Crystal	Space group	Method	Remark	Estimated band gap [eV]
UTh2K4CO11	P21	ML-HSE06	-	4.00
WYBa2O6	P42/m	ML-HSE06	-	0.89
In2BaP2	P63/mmc	ML-HSE06	-	0.75
FrPuMnF7	I422	ML-HSE06	-	2.67
Cr3ZnCa3Se7O27	P-1	ML-HSE06+D3	-	3.60
Li6Zn3Sn3Se4S8	Cm	ML-DD-RSH-CAM with spin-orbit coupling	-	3.30
Ca2TaSb3O12	Fddd	ML-HSE06	-	4.10
Hg9Tl6Mn2Te13Se	P21/m	ML-HSE06	-	0.52
ZnAlAsTe	R3m	ML-HSE06+D3	-	2.13
Ga2InNa3Se3S3	I212121	ML-HSE06	-	3.05
Cs4Tc6S13	R3m	ML-HSE06	-	1.75
LaYCrP4	P21/m	ML-HSE06	-	0.00
MgCaTe2	P4/mmm	ML-HSE06	-	1.54
manganese tetrathiomolybdate (MnMoS4)	P-6m2	ML-HSE06	-	0.81
ZrCsSe2F	P21/m	ML-HSE06	-	2.07
RuTiLi4O6	C2	ML-HSE06	-	1.78
Hf6ZrAg2W3O21	P-1	ML-HSE06	-	1.44
P4Mn3O12	Aea2	ML-HSE06	-	4.72
ZrScCo7Te2O21	P-1	ML-HSE06	-	2.25
SrPrNaSe3	Pnma	an ML model of an optimally tuned hybrid	4f levels left out	3.09
TiMnCaN3	Pnma	ML-HSE06	-	1.17
Cs4TiS3O	C2/m	ML-HSE06	-	3.79
TiGaKO4	P31c	ML-HSE06	-	5.88
ordered Ga4HgSb4Te0.5Se0.5	R3m	ML-HSE06	-	0.50
Zn2MnAs2O8	P-1	ML-HSE06	-	2.96
CdLiRbTe2	P2/m	ML-HSE06	-	2.35
Ga3CuP2S2	Pmc21	ML-HSE06	-	1.82
SrTaO2N	P63mc	ML-HSE06	-	2.62
TaSbO4	C2/c	ML-HSE06	-	3.62
TlFrF3	Fm-3m	ML-HSE06	-	3.47
Ba2GeSe4	Ama2	ML-HSE06	-	2.78
MgCaS2	I41/amd	ML-HSE06	-	3.77